ML estimates for real and hypothetical materials (not first-principles results).

Ba1 Ge2 Mg1 P4 (space group No. 82) was studied in ML-DFT (r2SCAN), where its energy separation between the two highest valence bands equals 0.71 eV.
Mg5 Pd4 S25 Sn6 (space group No. 176) was studied in ML-r2SCAN+rVV10, where its formation energy with SOC equals -0.7 eV atom⁻¹.
Within ML-DFT (r2SCAN), the neutral point defect V_{P} in As1 Ca1 P1 Si1 (space group No. 9) (phosphorus-rich environment) is found to have a ΔM_tot of 1.0 Bohr magnetons.
Within ML-r2SCAN+rVV10, RbAgThS3 (space group Cmcm) is found to have a highest LO phonon frequency at Γ of 311 cm⁻¹.